{"formula": "CuGaO2(01-12)/KGa3(110) heterojunction", "xc": "ML-r2SCAN+rVV10 with HSE06 band edges", "VBO (film relative to the substrate) [eV]": -1.7}
{"formula": "WSe2(0001)/Ge(110) heterojunction, coincidence cell 2", "xc": "ML-r2SCAN+rVV10 with HSE06 band edges", "VBO (film relative to the substrate) [eV]": -0.6}
{"formula": "ε-GaSe(0001)/GdInO3(11-20) heterojunction", "xc": "ML-r2SCAN+rVV10 with HSE06 band edges", "remark": "4f levels left out", "VBO (film relative to the substrate) [eV]": 0.9}
{"formula": "BaMg2Sb2(10-11)/ZnSnSb2(110) heterojunction", "xc": "ML-r2SCAN+rVV10 with HSE06 band edges", "VBO (film relative to the substrate) [eV]": -0.3}
{"formula": "AgAlTe2(101)/Bi2TeO5(100) heterojunction", "xc": "ML-r2SCAN+rVV10 with HSE06 band edges", "VBO (film relative to the substrate) [eV]": 1.8}
{"formula": "Nb2O5(001)/BaZnO2(0001) heterojunction", "xc": "ML-r2SCAN+rVV10 with HSE06 band edges", "VBO (film relative to the substrate) [eV]": -1.0}
{"formula": "Cu2O(110)/MgCN2(01-12) heterojunction", "xc": "ML-r2SCAN+rVV10 with HSE06 band edges", "VBO (film relative to the substrate) [eV]": 1.7}
{"formula": "Pbcm CaNb2O4(011) on P42/mnm TiO2(100)", "xc": "ML-r2SCAN+rVV10 with HSE06 band edges", "VBO (film relative to the substrate) [eV]": 2.9}